Surrogate-model predictions

* film of CoB(210) on TiAl3(001): ML-r²SCAN+rVV10 ideal work of separation 4.38 J m-2